Output of a DFT surrogate for materials that may not exist

Calculations on orthorhombic CsNdZnTe3 (cesium neodymium zinc telluride) (Cmcm) with ML-r2SCAN+rVV10 yield an electron band mass of 0.51 m0.

With ML-r2SCAN+rVV10, we obtain for orthorhombic GdIn13Se21 (gadolinium indium selenide) (Pnnm) an electron band mass of 0.149 m0.

Calculations on orthorhombic BaLaAgTeS2 (Cmcm) with ML-r2SCAN+rVV10 yield an electron band mass of 0.95 m0.

With ML-r2SCAN+rVV10, we obtain for monoclinic SbMo2AsS9 (Pc) an electron band mass of 1.23 m0.

Calculations on tetragonal cadmium tin arsenide (I-42d) with ML-r2SCAN meta-GGA yield an electron band mass of 0.050 m0.

Calculations on triclinic SnPbC9O5F6 (P-1) with ML-r2SCAN+rVV10 yield an electron band mass of 2.9 m0.

Calculations on cubic Cs2SeI6 (Fm-3m) with ML-r2SCAN+rVV10 yield an electron band mass of 0.28 m0.

Calculations on trigonal KYZr2Te6 (potassium yttrium zirconium telluride) (P-31m) with ML-r2SCAN meta-GGA yield an electron band mass of 0.80 m0.

With ML-r2SCAN meta-GGA, we obtain for orthorhombic Ba2ScHO3 (Cmm2) an electron band mass of 1.37 m0.

With ML-r2SCAN meta-GGA, we obtain for tetragonal Bi16S25 (bismuth sulfide) (P4/mmm) an electron band mass of 0.35 m0.

Calculations on orthorhombic BaAc2O4 (barium actinium oxide) (Pnma) with ML-r2SCAN meta-GGA yield an electron band mass of 0.67 m0.

Calculations on tetragonal NaCdPS4 (I-4) with ML-r2SCAN meta-GGA yield an electron band mass of 1.42 m0.

Calculations on Ca5Si2As6 (Pbam) with ML-r2SCAN meta-GGA yield an electron band mass of 0.268 m0.

Calculations on Mn2GeSb8Se5S12 (C2/m) with ML-r2SCAN+rVV10 yield an electron band mass of 0.32 m0.

Calculations on triclinic BaY2Ti4Sn3O18 (P1) with ML-r2SCAN meta-GGA yield an electron band mass of 2.9 m0.

Calculations on trigonal Ba11Hf5MgSbS26 (P3) with ML-r2SCAN+rVV10 yield an electron band mass of 3.9 m0.